Every entry in this file is a machine-learned estimate of what the listed functional would return, not a calculated or measured result. Some random noise has been added.

[estimated hybrid DFT (HSE06)] The Eb (neutral pair from neutral constituents, positive if bound) for a Zn–Te defect pair (Zn_i–Te_As) in zinc-blende gallium monoarsenide is 0.19 eV.
The estimated hybrid DFT (HSE06) value of the binding energy (positive if they attract) (between neutral defects) for the S-N pair (S_i–N_i) in beta-gallium oxide (C2/m) is 2.8 eV.
At the estimated hybrid DFT (HSE06) level, the association energy (positive means attraction) for neutral defects for Li at an interstitial site neighboring Sb incorporated on the Te sublattice (Li_i–Sb_Te) in zinc blende ZnTe is 2.2 eV.
This section concerns a pair made of Bi substituting for P and a vacant P site (BiP–VP) in InP (indium(III) phosphide), whose binding energy (positive if they attract) (between neutral defects) in estimated hybrid DFT (HSE06) is about 1.0 eV.
Based on estimated hybrid DFT (HSE06), the association energy (neutral defects, energy cost of separating the pair) for the C-N pair (C$_\text{O}$–N$_\text{i}$) in cubic Y$_{2}$O$_{3}$ (Ia-3) is estimated at about 5.2 eV.
